Estimated by a model fitted to DFT

Task: estimate the surrogate r2SCAN+rVV10 result for an antiperovskite Ti3InN(111)/trigonal PtSe2(0001) stack.
Answer: ideal work of separation (W_sep) 1.89 J m-2

Task: estimate the surrogate r2SCAN+rVV10 result for a TaN(10-10) [P-6m2]/perovskite KMgH3(110) stack (remark: this method failed a lab check: work of separation).
Answer: ideal work of separation (W_sep) 1.05 J m-2

Task: estimate the surrogate r2SCAN+rVV10 result for Fd-3m YPt2(100) on Fd-3m Ge(110) (remark: this method failed a lab check: work of separation).
Answer: ideal work of separation (W_sep) 2.61 J m-2

Q: What does surrogate r2SCAN+rVV10 give for a cubic ScAl3(110)/tetragonal AgGaS2(103) stack (remark: this method failed a lab check: work of separation)?
A: The ideal work of separation (W_sep) is 1.85 J m-2.

Q: What does surrogate r2SCAN+rVV10 give for Pm-3m AuZn(100) on I4/mmm Sr4P2O(101) (remark: this method failed a lab check: work of separation)?
A: The ideal work of separation (W_sep) is 1.59 J m-2.

Q: What does surrogate r2SCAN+rVV10 give for a cubic Cu3TaS4(100)/cubic Cu3VS4(100) stack?
A: The ideal work of separation (W_sep) is 1.35 J m-2.

Q: What does surrogate r2SCAN+rVV10 give for a cubic ScPt(110)/rhombohedral RbLaSe2(11-20) stack (remark: this method failed a lab check: work of separation)?
A: The ideal work of separation (W_sep) is 0.9 J m-2.

Task: estimate the surrogate r2SCAN+rVV10 result for an orthorhombic Ca2Ga2O5(010)/rhombohedral ZnPtF6(01-12) stack.
Answer: ideal work of separation (W_sep) 1.4 J m-2

Q: What does surrogate r2SCAN+rVV10 give for P63/mmc Er(10-10) on P63/mmc Ho(10-11)?
A: The ideal work of separation (W_sep) is 2.29 J m-2.

Q: What does surrogate r2SCAN+rVV10 give for an orthorhombic ZrPtGe(100)/cubic LaMg2(100) stack?
A: The ideal work of separation (W_sep) is 2.67 J m-2.

Task: estimate the surrogate r2SCAN+rVV10 result for Pnnm Zr2Se(010) on Fm-3m ZrO2(111) (remark: this method failed a lab check: work of separation).
Answer: ideal work of separation (W_sep) 2.16 J m-2

Task: estimate the surrogate r2SCAN+rVV10 result for CaCO3(10−14) (calcite type) covered by TiAl(101) (remark: this method failed a lab check: a work of adhesion's change between two substrates).
Answer: separation work 0.96 J m-2